Rough figures, taken from calculations and perturbed at random

* beta-Ga2O3 in C2/m, F on O's site next to Ge on Ga's site: approximate HSE06 hybrid DFT transition level above valence band (+2/0) 3.78 eV